Crystal & Symmetry & Theory & E_ZPE [meV atom⁻¹] \\
\hline
RuAsO4 & I41md & ML-r2SCAN meta-GGA & 76 \\
titanium pyroarsenate & C2, monoclinic & ML-r2SCAN meta-GGA & 79 \\
KClO3 & R3m & ML-r2SCAN meta-GGA & 67.9 \\
Zn₂Si₂As₃Sb & C2, monoclinic & ML-r2SCAN meta-GGA & 37.6 \\
Sr₅ZrTi₄O₁₅ & Cmmm, orthorhombic & ML-r2SCAN meta-GGA & 58.3 \\
La3AsS3 & R3c & ML-r2SCAN meta-GGA & 29.1 \\
Fe₆OsRu₂O₁₅ & Fddd, orthorhombic & ML-r²SCAN+U & 68.9 \\
Sr₂MgCd₃O₆ & Cmcm, orthorhombic & ML-r2SCAN meta-GGA & 47.0 \\
Ca2Hf7O16 & R-3 & ML-r2SCAN meta-GGA & 65.4 \\
GaBiO₃ & P1, triclinic & ML-r²SCAN+U & 59.2 \\
BaBS3 & P1 & ML-r2SCAN meta-GGA & 52.8 \\
Co₅SeTe₈ & F4̄3m, cubic & ML-r2SCAN meta-GGA & 28.9 \\